Machine-learning estimates, not calculations

Calculations on Ga(010) deposited on HfO2(100) (polar orthorhombic hafnia type) with surrogate r²SCAN+rVV10 (remark: this method failed a lab check: a work of adhesion's change between two substrates) yield a work of separation of 0.92 J m⁻².
Calculations on Sb(0001) on KTaO3(110) (cubic perovskite structure) with surrogate r²SCAN+rVV10 (remark: this method failed a lab check: a work of adhesion's change between two substrates) yield a work of separation of 0.29 J m⁻².
Calculations on trigonal PtSe2(0001) on orthorhombic Ca3GeO(110) with surrogate r²SCAN+rVV10 (remark: this method failed a lab check: work of separation) yield a work of separation of 1.13 J m⁻².
Calculations on hexagonal WB2(0001) on tetragonal CuAl2(101) with surrogate r²SCAN+rVV10 yield a work of separation of 4.19 J m⁻².
With surrogate r²SCAN+rVV10, we obtain for cubic TiC(100) on cubic Ca3SnO(100) (remark: this method failed a lab check: work of separation) a work of separation of 1 J m⁻².
With surrogate r²SCAN+rVV10, we obtain for α-Pa(110) on L10 MnPt(101) a work of separation of 3.84 J m⁻².
Calculations on tetragonal Zr5Te4(110) on fcc Pt(110) with surrogate r²SCAN+rVV10 yield a work of separation of 3.01 J m⁻².
With surrogate r²SCAN+rVV10, we obtain for tetragonal BaNb4O6(100) on CsCl-type ThTe(110) a work of separation of 2.2 J m⁻².
With surrogate r²SCAN+rVV10, we obtain for hexagonal YGa2(11-20) on hexagonal NbSi2(0001) a work of separation of 2.89 J m⁻².
Calculations on R-3m KHoS2(0001) on Cmcm Ta3N5(001) with surrogate r²SCAN+rVV10 yield a work of separation of 0.57 J m⁻².
Calculations on Pnma Cr3C2(001) on Fm-3m Co2FeAl(110) with surrogate r²SCAN+rVV10 yield a work of separation of 4.7 J m⁻².
With surrogate r²SCAN+rVV10, we obtain for antifluorite Ir2P(110) on C-type Pr2O3(110) (remark: this method failed a lab check: work of separation) a work of separation of 2 J m⁻².
With surrogate r²SCAN+rVV10, we obtain for trigonal Nd2O2S(0001) on rosiaite-type PbSb2O6(11-20) a work of separation of 1.36 J m⁻².
With surrogate r²SCAN+rVV10, we obtain for Pnma Ca2Si(001) on Pnma SrV2O6(001) a work of separation of 1.12 J m⁻².
Calculations on Pb(111) deposited on C49-type HfSi2(101) with surrogate r²SCAN+rVV10 (remark: this method has passed no lab check, and failed one on pairs that react) yield a work of separation of 1.32 J m⁻².
Calculations on fcc Rh(110) on tetragonal CuAlSe2(101) with surrogate r²SCAN+rVV10 (remark: this method failed a lab check: work of separation) yield a work of separation of 2.34 J m⁻².
Calculations on rhombohedral KPrS2(0001) on hexagonal BN(0001) with surrogate r²SCAN+rVV10 yield a work of separation of 0.23 J m⁻².
With surrogate r²SCAN+rVV10, we obtain for rhombohedral Ca2PI(0001) on cubic InP(111)A a work of separation of 0.53 J m⁻².
Calculations on tetragonal SnO2(110) on orthorhombic AlTaO4(010) with surrogate r²SCAN+rVV10 yield a work of separation of 1.11 J m⁻².
With surrogate r²SCAN+rVV10, we obtain for hexagonal CuS(0001) on rhombohedral RbNdS2(0001) (remark: this method failed a lab check: work of separation) a work of separation of 0.41 J m⁻².
Calculations on Pnnm CrB4(001) on Pm-3m VTc(110) with surrogate r²SCAN+rVV10 yield a work of separation of 5.24 J m⁻².
Calculations on I-42d MgSiAs2(101) on Cmc21 BaZnF4(010) with surrogate r²SCAN+rVV10 yield a work of separation of 0.63 J m⁻².
Calculations on Fm-3m ZrB12(111) on P42/mnm CoGa3(111) with surrogate r²SCAN+rVV10 yield a work of separation of 2.85 J m⁻².
Calculations on cubic NdSe(100) on rocksaline MgMoN2(0001) with surrogate r²SCAN+rVV10 (remark: this method failed a lab check: work of separation) yield a work of separation of 1.46 J m⁻².